K2WCl2F4 (C2/m) by ML-r2SCAN+U shifted to the HSE06 gap => limiting efficiency of a 0.5-micrometre-thick solar cell based on the direct absorption spectrum 0.7 %
Sr3Ca3TiSe8 (R-3m) by ML-r2SCAN+rVV10 shifted to the HSE06 gap => limiting efficiency of a 0.5-micrometre-thick solar cell based on the direct absorption spectrum 20.5 %